# Machine-learning estimates

Calculations on HgBeS2 (Pna21) (at 300 K) with ML-r²SCAN yield a median lifetime (heat carriers) of 25.2 ps. With ML-r2SCAN+rVV10, we obtain for La2GeSe4 (P-3m1) (at 300 K) a median lifetime (heat carriers) of 3.62 ps. Calculations on Tm2Ti2O7 (Fd-3m) (at 300 K) with ML-r²SCAN yield a median lifetime (heat carriers) of 1.00 ps. With ML-r²SCAN, we obtain for Ba3Ca9Ga5N13 (#2) (calculated at 300 K) a median lifetime (heat carriers) of 9.9 ps. Calculations on Se4SnY2 (#166) (calculated at 300 K) with ML-r2SCAN+rVV10 yield a median lifetime (heat carriers) of 7.3 ps. Calculations on BeIn2S4 (#66) (calculated at 300 K) with ML-r2SCAN+rVV10 yield a median lifetime (heat carriers) of 33.0 ps. Calculations on CaO4Zn3 (#31) (calculated at 300 K) with ML-r²SCAN yield a median lifetime (heat carriers) of 13.5 ps. Calculations on CuB2H4C7 (#2) (calculated at 300 K) with ML-r²SCAN yield a median lifetime (heat carriers) of 4.7 ps. Calculations on Cs2PtTe8Se8 (P-4b2) (at 300 K) with ML-r2SCAN+rVV10 yield a median lifetime (heat carriers) of 7.1 ps. Calculations on KDy(SO4)2 (Pnna) (at 300 K) with ML-r²SCAN yield a median lifetime (heat carriers) of 5.4 ps. Calculations on SrPuCu3Sn2O10 (C2/m) (at 300 K) with ML-r²SCAN yield a median lifetime (heat carriers) of 12.6 ps. Calculations on Li2Se3Zr (#12) (calculated at 300 K) with ML-r²SCAN yield a median lifetime (heat carriers) of 4.8 ps. Calculations on KHgBiBrCl3 (Pnma) (at 300 K) with ML-r2SCAN+rVV10 yield a median lifetime (heat carriers) of 5.2 ps. With ML-r2SCAN+rVV10, we obtain for Br2I3SrTm (#92) (calculated at 300 K) a median lifetime (heat carriers) of 6.2 ps. With ML-r2SCAN+rVV10, we obtain for CaCl8Cs6 (#148) (calculated at 300 K) a median lifetime (heat carriers) of 8.5 ps. With ML-r²SCAN, we obtain for C6Cr2N21Sr18Tc (#2) (calculated at 300 K) a median lifetime (heat carriers) of 5.6 ps. With ML-r2SCAN+rVV10, we obtain for CrS2 (P21/c) (at 300 K) a median lifetime (heat carriers) of 12.4 ps. With ML-r²SCAN, we obtain for AlBrMgNa4O12Si4 (#82) (calculated at 300 K) a median lifetime (heat carriers) of 8.3 ps. With ML-r2SCAN+U, we obtain for Rb2CoCl4 (Pnma) (at 300 K) a median lifetime (heat carriers) of 2.72 ps. With ML-r²SCAN, we obtain for S2Sr (#205) (calculated at 300 K) a median lifetime (heat carriers) of 7.3 ps. With ML-r²SCAN, we obtain for Hf7NbO16 (#1) (calculated at 300 K) a median lifetime (heat carriers) of 14.5 ps. With ML-r²SCAN, we obtain for La2YTi3Se6O3 (P21) (at 300 K) a median lifetime (heat carriers) of 9.4 ps. With ML-r2SCAN+U, we obtain for Li2O10Si3V3 (#15) (calculated at 300 K) a median lifetime (heat carriers) of 11.3 ps. With ML-r2SCAN+rVV10, we obtain for GdNaSe2 (#166) (calculated at 300 K) a median lifetime (heat carriers) of 9.5 ps.